Estimated by a model fitted to DFT

InGaZnO4 (P2/m), Sn–Ta defect pair (Sn_Zn–Ta_In), long-range-ordered alloy / ML-predicted HSE06 / pairing energy (energy released on pairing) for neutral defects: -0.23 eV
diamond cubic Si (Fd-3m), C on Si's site next to interstitial Co / ML-HSE06 / pairing energy (energy released on pairing) for EF = Ev + Eg/2: -0.11 eV
ZnO (P63mc), Pd migration by the interstitial mechanism, wurtzite, charge +3 / estimated r2SCAN / migration barrier: 0.88 eV
anatase (TiO2), Al–F defect pair (Al_Ti–F_i) / ML-estimated HSE06 (remark: shallow levels aren't counted) / (1−/0) charge transition level above the VBM: 1.19 eV
alpha-quartz GeO2 (P3121), Zn–Cl defect pair (Zn_Ge–Cl_i) / surrogate HSE06 / pairing energy (energy released on pairing) for Zn_Ge²⁻ + Cl_i¹⁺ -> (Zn_Ge-Cl_i)¹⁻: 2.83 eV
low quartz (SiO2), C–Y defect pair (C_Si–Y_Si) / ML-HSE06 / pairing energy (energy released on pairing) for C_Si¹⁺ + Y_Si¹⁺ -> (C_Si-Y_Si)²⁺: 0.99 eV
SnO2 (P42/mnm), interstitial S diffusion, rutile, charge state +4 / surrogate HSE06 / migration barrier: 1.66 eV
4H-SiC (P63mc), Cl–N defect pair (Cl_C–N_C) / ML-predicted HSE06 (remark: shallow levels aren't counted) / (3+/4+) charge transition level below the CBM: 1.91 eV
CaF2 (Fm-3m), C–vacancy defect pair (C_F–v_F) / surrogate HSE06 / pairing energy (energy released on pairing) for C_F²⁻ + v_F⁰ -> (C_F-v_F)²⁻: 0.6 eV
TiC (Fm-3m), vacancy-mediated Pd diffusion on the Ti sublattice, rock-salt / ML-r2SCAN / migration barrier: 4.07 eV
wurtzite GaN (P63mc), C–Ga defect pair (C_Ga–Ga_i) / surrogate HSE06 / pairing energy (energy released on pairing) for C_Ga¹⁺ + Ga_i³⁺ -> (C_Ga-Ga_i)⁴⁺: 1.16 eV
B1 MgO, Al–C defect pair (Al_Mg–C_i) / surrogate HSE06 (remark: shallow levels aren't counted) / (1+/2+) charge transition level below the CBM: 3.68 eV
m-HfO2, C–P defect pair (C_Hf–P_O) / ML-predicted HSE06 / pairing energy (energy released on pairing) for C_Hf⁰ + P_O⁷⁺ -> (C_Hf-P_O)⁷⁺: 3.67 eV
InP (F-43m), interstitial Pt diffusion, zinc-blende, charge state +2 / estimated r2SCAN / migration barrier: 1.08 eV
2H-AlN, S–Te defect pair (S_N–Te_N) / ML-HSE06 (remark: shallow levels aren't counted) / (0/1+) charge transition level above the VBM: 4.96 eV
beta-Ga2O3 (C2/m), Mo–Sr defect pair (Mo_Ga–Sr_Ga) / ML-estimated HSE06 / pairing energy (energy released on pairing) for neutral defects: 2.76 eV
WSe2 (P63/mmc), interstitial Cu diffusion, bulk 2H, charge state +1 / ML-estimated r2SCAN / migration barrier: 0.61 eV
Al2O3 (R-3c), interstitial Zn diffusion, corundum, charge state 0 / estimated HSE06 / migration barrier: 1.45 eV
c-In2O3, Lu–vacancy defect pair (Lu_In–v_In) / surrogate HSE06 / pairing energy (energy released on pairing) for neutral defects: 0.27 eV
hexagonal La2O3 (P-3m1), Ga on La's site next to interstitial Na / surrogate HSE06 / pairing energy (energy released on pairing) for Ga_La⁰ + Na_i¹⁺ -> (Ga_La-Na_i)¹⁺: 0.5 eV
monoclinic ZrO2 (P21/c), K–O defect pair (K_Zr–O_i) / ML-HSE06 / pairing energy (energy released on pairing) for neutral defects: 1.63 eV
zinc-blende GaP (F-43m), In–Na defect pair (In_Ga–Na_Ga) / ML-estimated HSE06 (remark: shallow levels aren't counted) / (2−/1−) charge transition level below the CBM: 1.65 eV
TiN (Fm-3m), vacancy-mediated P diffusion on the N sublattice, rock-salt / ML-r2SCAN / migration barrier: 3.93 eV
ceria (CeO2) (Fm-3m), vacancy of O next to interstitial Ni / surrogate HSE06 (remark: shallow levels aren't counted) / (3+/4+) charge transition level above the VBM: 1.8 eV